Approximate values from a learned model for known or invented materials:

ML-r2SCAN+U predicts that Cu4Fe7Ho3O41P8 (space group P-1, #2) has a m_h of 8 mₑ.
an ML model of a dielectric-dependent hybrid + SOC gives CaSnO3/LaAl0.5Sc0.5O3, pseudomorphic on SrSnO3(001) (remark: this method failed a lab check) a conduction band discontinuity ΔE_c (positive if higher in LaAl0.5Sc0.5O3) of 2.3 eV.
ML-DFT-r2SCAN gives the largely disordered AlPd–HfO2 interface (remark: a learned potential made the glass; this method failed a lab check) an effective work function of 3.8 eV.
ML-r2SCAN+rVV10 predicts that CoAl(110) on N-ended Ti3AlN(111) (antiperovskite structure) (remark: this method failed a lab check) has a work of interfacial separation per unit area of 3.7 J/m2.